Surrogate-model predictions

According to ML-estimated r²SCAN+rVV10, the Pna21 MgSiN2 (100)/C2/m ZnV2O6 (001) interface has a work of separation W_sep of 2.05 J/m².
According to ML-estimated r²SCAN+rVV10, the Im-3m Na (111)/R-3m As (0001) interface has a work of separation W_sep of 0.65 J/m².
According to ML-estimated r²SCAN+rVV10, the Im-3m W (100)/P42/mnm RuIn3 (001) interface (remark: this method failed a lab check: work of separation) has a work of separation W_sep of 3.77 J/m².
According to ML-estimated r²SCAN+rVV10, the P63/mmc V2AlC (0001)/Pnma LaAsTe (001) interface (remark: this method failed a lab check: work of separation) has a work of separation W_sep of 2.44 J/m².
At the ML-estimated r²SCAN+rVV10 level, the Pnma Ni2Si (100)/Im-3m Nb (100) interface shows a work of separation W_sep of 4.64 J/m².
According to ML-estimated r²SCAN+rVV10, the RuO2 (101) (rutile type)–AgMg (110) interface (remark: this method has passed no lab check, and failed one on pairs that react) has a work of separation W_sep of 2.46 J/m².
According to ML-estimated r²SCAN+rVV10, the I41/amd Sn (100)/I41/a BaMoO4 (001) interface (remark: this method failed a lab check: work of separation) has a work of separation W_sep of 0.36 J/m².
At the ML-estimated r²SCAN+rVV10 level, Pm-3m Pd3Sn(111) on Fm-3m ErAs(100) shows a work of separation W_sep of 1.83 J/m².
At the ML-estimated r²SCAN+rVV10 level, the Fd-3m TiW (100) [bcc (100)]/I4/mcm Zr2Si (001) interface shows a work of separation W_sep of 4.41 J/m².
According to ML-estimated r²SCAN+rVV10, the I41/amd YSi2 (101)/C2/c LaNbO4 (010) interface (remark: this method failed a lab check: work of separation) has a work of separation W_sep of 1.02 J/m².
According to ML-estimated r²SCAN+rVV10, the LiTaO3 (10−10) (lithium niobate type)–Zr (0001) interface (remark: this method failed a lab check: a work of adhesion's change between two substrates) has a work of separation W_sep of 2.32 J/m².
According to ML-estimated r²SCAN+rVV10, the I4/mcm Zr2Ni (101)/P4/nmm PrOI (001) interface (remark: this method failed a lab check: work of separation) has a work of separation W_sep of 0.55 J/m².
At the ML-estimated r²SCAN+rVV10 level, P63/mcm Hf5Al3N(10-11) on I4/mcm CuAl2(101) shows a work of separation W_sep of 3.21 J/m².
According to ML-estimated r²SCAN+rVV10, the R-3m PdCoO2 (0001)/Pm-3m HfRu (111) interface has a work of separation W_sep of 4.89 J/m².
At the ML-estimated r²SCAN+rVV10 level, the Pm-3m FeCo (110)/P63/mmc K3As (10-10) interface (remark: this method failed a lab check: work of separation) shows a work of separation W_sep of 0.6 J/m².
At the ML-estimated r²SCAN+rVV10 level, the P-62m Yb3Si5 (10-11)/P4/nmm ZrSiS (001) interface shows a work of separation W_sep of 1.02 J/m².
According to ML-estimated r²SCAN+rVV10, the I4/mmm In (101)/P63/mmc Zr3Al3C5 (0001) interface has a work of separation W_sep of 1.78 J/m².
According to ML-estimated r²SCAN+rVV10, the P-6m2 ZrTe (11-20)/P-3m1 AgScSe2 (0001) interface (remark: this method failed a lab check: work of separation) has a work of separation W_sep of 1.37 J/m².
According to ML-estimated r²SCAN+rVV10, the Pm-3m LiTl (110)/P2/c MgWO4 (010) interface (remark: this method failed a lab check: work of separation) has a work of separation W_sep of 0.88 J/m².
According to ML-estimated r²SCAN+rVV10, the PtCoO2 (11−20) (delafossite type)–TiAl (101) interface (remark: this method has passed no lab check, and failed one on pairs that react) has a work of separation W_sep of 4.02 J/m².
At the ML-estimated r²SCAN+rVV10 level, the P63/mmc Ti2GaC (0001)/P-62m SrP (10-10) interface (remark: this method failed a lab check: work of separation) shows a work of separation W_sep of 2.57 J/m².
At the ML-estimated r²SCAN+rVV10 level, the Fd-3m LaNi2 (110)/P43212 ZnP2 (001) interface (remark: this method failed a lab check: work of separation) shows a work of separation W_sep of 1.85 J/m².
According to ML-estimated r²SCAN+rVV10, R-3m Ti5Al2C3(0001) on F-43m SiGe(110) (remark: this method failed a lab check: work of separation) has a work of separation W_sep of 3.84 J/m².
At the ML-estimated r²SCAN+rVV10 level, Pm-3m KMgH3(110) on I-42d CuGaSe2(110) shows a work of separation W_sep of 1.06 J/m².